Rough figures, taken from calculations and perturbed at random

Formula & Space group & System & Method & Remark & Result \\
\hline
wurtzite AlN & - & nearest-neighbor pair of a vacant N site and Be at an Al site & approximate HSE06 & - & binding energy of the pair in charge state -1 0.52 eV \\
HfO2 & Pca21 & Ta occupying one Hf site immediately neighbouring substitutional Sr on the Hf site & approximate HSE06 & some electrons of Sr_Hf–Ta_Hf(-6) may be the host's own; Sr_Hf–Ta_Hf(-6) may not be converged; some electrons of Ta_Hf(-4) may be the host's own & binding energy of the -6 complex -0.64 eV \\
rhombohedral LiTaO3 & - & Ru atom at an interstitial site [+4], unpaired electrons: 2 & approximate r2SCAN & In r2SCAN the search met a form with two or more host atoms on other elements' sites, 1.9 eV under the path's top & migration enthalpy (in all three dimensions) 3.16 eV \\
α-Al2O3 & - & complex of F at an O site and F on the O site & approximate HSE06 & - & transition level above valence band (+2/0) 7.05 eV \\
La2O3 & - & vacancy-mediated Zn_La (V_La partner) with charge -4, hexagonal & approximate r2SCAN & The guest and the vacancy have formal charges of one sign, so they may repel, and be kept together only by the definition & activation energy for migration (within the (0 0 1) plane) 1.48 eV \\
β-Ga2O3 & - & complex of Ca substituting for Ga and a Cl_O substitution & approximate HSE06 & - & neutral complex dissociation energy 3.86 eV \\
zinc-blende GaP & F-43m & Cd atom occupying a Ga site next to Cd substituting for Ga & approximate HSE06 & - & -1/-2 level below the conduction band minimum 1.87 eV \\
cubic Y2O3 & - & Zr_Y-V_O complex & approximate HSE06 & - & binding energy (positive if they attract) (Zr_Y(+1) + v_O(+1) → Zr_Y–v_O(+2)) -0.44 eV \\